Properties predicted by machine learning for possibly hypothetical materials (not first-principles results):

When CrTi6Ga5 [Cmmm] is calculated with ML-r²SCAN, quasi-harmonic to first order, the mean linear thermal expansion coefficient at 300 K from r2SCAN is 10 ×10⁻⁶ K⁻¹. When TlPdO10 [I4/mmm] is calculated with ML-r²SCAN, quasi-harmonic to first order, the mean linear thermal expansion coefficient at 300 K from r2SCAN is 30 ×10⁻⁶ K⁻¹. When TaNb12Sb3 [R-3m] is calculated with ML-r²SCAN, the mean linear CTE at 300 K is 7 ×10⁻⁶ K⁻¹. When Ba3AgZn2 [P4/mmm] is calculated with ML-r²SCAN, quasi-harmonic to first order, the mean linear thermal expansion coefficient at 300 K from r2SCAN is 21 ×10⁻⁶ K⁻¹. When NiScAlO4 [R3m] is calculated with ML-r²SCAN, quasi-harmonic to first order, the mean linear thermal expansion coefficient at 300 K from r2SCAN is 6 ×10⁻⁶ K⁻¹. When In3GaS4 [P6/m] is calculated with ML-r²SCAN, quasi-harmonic to first order, the mean linear thermal expansion coefficient at 300 K from r2SCAN is 12 ×10⁻⁶ K⁻¹. We ran ML-r²SCAN, quasi-harmonic to first order on CsBaCaH3S [I4mm] and found that its mean linear thermal expansion coefficient at 300 K from r2SCAN is 20 ×10⁻⁶ K⁻¹. We ran ML-r²SCAN, quasi-harmonic to first order on ZrCoSn2O5 [Cm] and found that its mean linear thermal expansion coefficient at 300 K from r2SCAN is 7 ×10⁻⁶ K⁻¹. We ran ML-r²SCAN, quasi-harmonic to first order on Sc2Be4AgSnPt4 [R3m] and found that its mean linear thermal expansion coefficient at 300 K from r2SCAN is 10 ×10⁻⁶ K⁻¹. When LiScBi [P21/m] is calculated with ML-r²SCAN, quasi-harmonic to first order, the mean linear thermal expansion coefficient at 300 K from r2SCAN is 18 ×10⁻⁶ K⁻¹. When Ti2GaC [P63/mmc] is calculated with ML-r²SCAN, quasi-harmonic to first order, the mean linear thermal expansion coefficient at 300 K from r2SCAN is 7 ×10⁻⁶ K⁻¹. We ran ML-r²SCAN, quasi-harmonic to first order on Ca2NiAg [Cm] and found that its mean linear thermal expansion coefficient at 300 K from r2SCAN is 17 ×10⁻⁶ K⁻¹.